# Machine-learning estimates for materials that may not exist (not first-principles results)

Si2MgGa [Pnma] was studied in ML-DFT-r2SCAN, where its resistivity × MFP along the best axis equals 16.0 ×10⁻¹⁶ Ω m².
ScCoOsSi2 [I-4m2] was studied in ML-DFT-r2SCAN, where its resistivity × MFP along the best axis equals 9.3 ×10⁻¹⁶ Ω m².
tetragonal CrFe6Ge [P4/mmm] was studied in ML-DFT-r2SCAN, where its resistivity × MFP along the best axis equals 10.9 ×10⁻¹⁶ Ω m².
Ni8GaSi2 [C2/m] was studied in ML-DFT-r2SCAN, where its resistivity × MFP along the best axis equals 8.8 ×10⁻¹⁶ Ω m².
monoclinic BaNiCuIn5 [P21/c] was studied in ML-DFT-r2SCAN, where its resistivity × MFP along the best axis equals 16.7 ×10⁻¹⁶ Ω m².
tetragonal Ta3Al6Co3Cu6Rh8 [P4/mmm] was studied in ML-DFT-r2SCAN, where its resistivity × MFP along the best axis equals 19.7 ×10⁻¹⁶ Ω m².
rhombohedral Ca3Mg3Au [R-3] was studied in ML-DFT-r2SCAN, where its resistivity × MFP along the best axis equals 18.1 ×10⁻¹⁶ Ω m².
orthorhombic Mg2Zn2Ga [Immm] was studied in ML-DFT-r2SCAN, where its resistivity × MFP along the best axis equals 9.0 ×10⁻¹⁶ Ω m².
monoclinic Sn3IrSc [C2/m] was studied in ML-DFT-r2SCAN, where its resistivity × MFP along the best axis equals 18.1 ×10⁻¹⁶ Ω m².
Nb2PRh2Au7 [Imm2] was studied in ML-DFT-r2SCAN, where its resistivity × MFP along the best axis equals 13.9 ×10⁻¹⁶ Ω m².
BaCa5GaAuN2 [Cmcm] was studied in ML-r2SCAN+rVV10, where its resistivity × MFP along the best axis equals 26.1 ×10⁻¹⁶ Ω m².
orthorhombic Hg2Cr2HF [Pmc21] was studied in ML-r2SCAN+rVV10, where its resistivity × MFP along the best axis equals 29.5 ×10⁻¹⁶ Ω m².